Output of a DFT surrogate for known or invented materials (not simulated directly)

At the ML-DFT (r2SCAN) level, NiLi$_6$O$_8$ (Pm$\bar{3}$, cubic) shows a formation enthalpy of -1.4 eV atom⁻¹.
At the ML-DFT (r2SCAN) level, VZnInNiO (Pmmn) shows a bare plasma frequency ω$_{pl}$ of 2.4 eV.
According to ML-r2SCAN+rVV10 with HSE06 band edges, the V$_{\mathrm{Br}}$ defect in MoBr$_2$ (Pca2$_1$, orthorhombic) (remark: further charges may be stable) has an ε(+/0) − E$_v$ of 1.0 eV.
At the ML-DFT (r2SCAN) level, Gd4In3GaMo6Pd2 (P3) shows a G-modulus of 44 GPa.